ML-r2SCAN+rVV10 predicts that Eu₃Hf₃Sb₄ in P6̄m2, No. 187 has a d ln M/d ln V of 0.1.
ML-r2SCAN+U and HSE06 predicts that Fe₃Y₂Si₃O₁₂ in Cc, No. 9 has a total IR intensity of 14905 km/mol.
ML-r2SCAN+rVV10 predicts that C₆H₁₆CdN₂O₁₁ in C2/c, No. 15 has an estimated band gap volume deformation potential of 0.6 eV.
ML-r²SCAN gives Sc₈CoCu₂Ni₄Au in Pccm, No. 49 a second-order elastic constant C13 of 77 GPa.